Sc4CuNi (C2/m, #12); ML-r²SCAN; elastic constant C13: 49 GPa
PtCs2I6 (Fm-3m, #225); ML-r²SCAN+rVV10; average phonon frequency ⟨ω⟩: 78 cm⁻¹